Surrogate-model predictions

We ran ML-HSE06 on substitutional Sn on the Al site and the Zr_Al substitutional defect on neighbouring sites in 2H-AlN and found that its binding energy, neutral complex from neutral partners is 1.44 eV.
We ran ML-predicted HSE06 on the nearest-neighbour configuration of a single Na interstitial and Zn substituting for Si in α-quartz SiO2 and found that its binding energy for Zn_Si(-1) + Na_i(+1) → Zn_Si–Na_i(0) is 1.64 eV.
We ran estimated HSE06 on vanadium at an interstitial site next to a hafnium monovacancy in monoclinic hafnia and found that its binding energy (positive if they attract) (Fermi level at the host's own trapped hole's level) is 1.49 eV.
We ran estimated HSE06 on As on Al's site next to a vacancy of O in α-Al2O3 and found that its energy released by the reaction As_Al(+1) + v_O(+1) → As_Al–v_O(+2) is 1.99 eV.
We ran ML-predicted HSE06 on Cl at a site normally held by Si and Al occupying one Si site side by side in 4H-SiC and found that its binding energy (positive if they attract) (Al_Si(-1) + Cl_Si(+3) → Al_Si–Cl_Si(+2)) is 1.34 eV.